K2CaH4 (I4/mmm), Ca on K's site | ML-DD-RSH-CAM (remark: further charges may be stable) | transition level above valence band (0/-1) 5.95 eV
Mg6TiO8 (Fm-3m), Li on Mg's site | ML-HSE06 (remark: further charges may be stable) | transition level above valence band (0/-1) 0.62 eV
MgGa2SnN4 (I-42m, No. 121), Ga antisite on the Sn site (Ga_Sn) | ML-r2SCAN with HSE06 band edges (remark: further charges may be stable) | transition level above valence band (0/-1) 0.55 eV
AgMg2GaS4 (I-42m, No. 121), Ca incorporated on the Ga sublattice (Ca_Ga) | ML-HSE06 (remark: further charges may be stable) | transition level above valence band (0/-1) 0.61 eV
Sr3Ga2N4 (C2/c, No. 15), Ga antisite on the N site (Ga_N) | ML-DD-RSH-CAM (remark: further charges may be stable) | transition level above valence band (0/-1) 1.99 eV
CdInAsS (R3m, No. 160), Ca incorporated on the In sublattice (Ca_In) | ML-r2SCAN+rVV10 with HSE06 band edges (remark: further charges may be stable) | transition level above valence band (0/-1) 0.03 eV
LaBiCu2O2Se2 (P4mm), Sn on Bi's site | ML-HSE06 (remark: further charges may be stable) | transition level above valence band (0/-1) 0.14 eV
wurtzite-stannite Cu2ZnSnS4, Cu antisite on the Zn site (Cu_Zn) | ML-r2SCAN with HSE06 band edges (remark: further charges may be stable) | transition level above valence band (0/-1) 0.09 eV
SnTe (Pnma), Co on Sn's site | ML-HSE06 (remark: further charges may be stable) | transition level above valence band (0/-1) 0.36 eV
Mg2Fe4Si5O18 (Cccm, No. 66), vacancy on the O sublattice (V_O) | ML-DD-RSH-CAM (remark: further charges may be stable) | transition level above valence band (0/-1) 6.60 eV
ZnP2 (P4_32_12, No. 96), Si incorporated on the P sublattice (Si_P) | ML-DD-RSH-CAM (remark: further charges may be stable) | transition level above valence band (0/-1) 0.87 eV
ZnSiAsP (I2_12_12_1, No. 24), Li incorporated on the Zn sublattice (Li_Zn) | ML-HSE06 (remark: further charges may be stable) | transition level above valence band (0/-1) 0.03 eV